amorphous Si50Ta44Sc6 oxide; an ML model of a learned potential; density ρ: 4.39 g/cc
a-Ga3As69Se20S8 (at.%); an ML model of a learned potential; density ρ: 4.34 g/cc
a-(SiO2)0.851(Ta2O5)0.098(La2O3)0.052; an ML model of a learned potential; density ρ: 3.38 g/cc
a-(Y2O3)0.307(TiO2)0.444(SiO2)0.248; an ML model of a learned potential; density ρ: 4.44 g/cc
amorphous Si76Ti15La9 oxide; an ML model of a learned potential; density ρ: 2.67 g/cc
a-Ga60Ge31As9 (at.%); an ML model of a learned potential; density ρ: 4.84 g/cc
a-Ge12Sb19Se69 (at.%); an ML model of a learned potential; density ρ: 4.63 g/cc
amorphous Ta36Al26Mg26Si12 oxide; an ML model of a learned potential; density ρ: 5.02 g/cc
a-As16Se84 (at.%); an ML model of a learned potential; density ρ: 4.14 g/cc
a-(MgO)0.685(SiO2)0.21(Ta2O5)0.105; an ML model of a learned potential; density ρ: 4.30 g/cc
a-Si20Sb26Te54 (at.%); an ML model of a learned potential; density ρ: 5.02 g/cc
a-Sb18Te9S73 (at.%); an ML model of a learned potential; density ρ: 3.42 g/cc
a-(Ga2O3)0.535(Al2O3)0.219(MgO)0.246; an ML model of a learned potential; density ρ: 3.80 g/cc
a-Si0.66Al0.28La0.06O0.99N0.56; an ML model of a learned potential; density ρ: 3.03 g/cc
a-Ga11Si12As9Se68 (at.%); an ML model of a learned potential; density ρ: 3.88 g/cc
amorphous Ga91Ta9 oxide; an ML model of a learned potential; density ρ: 4.68 g/cc